benzene I (C$_6$H$_6$); ML-DFT (r2SCAN); optical permittivity ε$_{opt}$: 2.68
KSrBiHfO$_6$ (F$\bar{4}$3m, #216); ML-hybrid DFT (HSE06); optical permittivity ε$_{opt}$: 4.16
KUSbO$_6$ (Ima2, #46); ML-hybrid DFT (HSE06); optical permittivity ε$_{opt}$: 3.46
AgCuSc$_2$O$_4$ (P$\bar{6}$m2, #187); ML-DFT (r2SCAN); high-frequency dielectric constant ε$_∞$ (r2SCAN): 5.43
cesium hexachloroniobate(V) (C2/c, #15); ML-DFT (r2SCAN); high-frequency dielectric constant ε$_∞$ (r2SCAN): 3.51
BaNa$_2$SiSSe$_3$ (P1, #1); ML-hybrid DFT (HSE06); optical permittivity ε$_{opt}$: 4.34
ZnH2C6O4S (C2/c); ML-hybrid DFT (HSE06); optical permittivity ε$_{opt}$: 2.90
CdGa$_4$P$_4$S (R3m, #160); ML-DFT (r2SCAN); high-frequency dielectric constant ε$_∞$ (r2SCAN): 8.5
SrYAl3O7 (Cmm2); ML-DFT (r2SCAN); optical permittivity ε$_{opt}$: 3.01
NaSO$_2$ (P2/c, #13); ML-hybrid DFT (HSE06); optical permittivity ε$_{opt}$: 2.60
ZnN$_2$H$_4$Te (P1, #1); ML-DFT (r2SCAN); high-frequency dielectric constant ε$_∞$ (r2SCAN): 4.37
ZrPo$_3$O$_8$ (Ia$\bar{3}$, #206); ML-HSEsol; optical permittivity ε$_{opt}$: 5.33
Cd4Al6SeO16 (I-4); ML-hybrid DFT (HSE06); optical permittivity ε$_{opt}$: 2.97
holmium hydride oxide (F$\bar{4}$3m, #216); ML-DFT (r2SCAN); optical permittivity ε$_{opt}$: 4.39
GaAl$_7$O$_{12}$ (R$\bar{3}$, #148); ML-DFT (r2SCAN); optical permittivity ε$_{opt}$: 3.20
C$_5$H$_{13}$NO$_7$ (P2$_1$, #4); ML-hybrid DFT (HSE06); optical permittivity ε$_{opt}$: 2.30
BaNb2N4 (Cc); ML-hybrid DFT (HSE06); optical permittivity ε$_{opt}$: 5.32
Y2MgO4 (P-1); ML-hybrid DFT (HSE06); optical permittivity ε$_{opt}$: 3.42
BaSr$_3$La$_2$ScBiO$_{11}$ (P1, #1); ML-r2SCANh; optical permittivity ε$_{opt}$: 3.99
Sc2GeO5 (Amm2); ML-hybrid DFT (HSE06); optical permittivity ε$_{opt}$: 3.54
KCrF$_4$ (Cmcm, #63); ML-hybrid DFT (HSE06); optical permittivity ε$_{opt}$: 2.20
Pr$_2$Ti$_2$O$_5$S$_2$ (I4/mmm, #139); ML-hybrid DFT (HSE06); optical permittivity ε$_{opt}$: 5.65
BaMnOTe (P6$_3$mc, #186); ML-DFT (r2SCAN); optical permittivity ε$_{opt}$: 5.31
CaMo2F12 (Pm); ML-r2SCAN and r2SCAN+rVV10; optical permittivity ε$_{opt}$: 2.30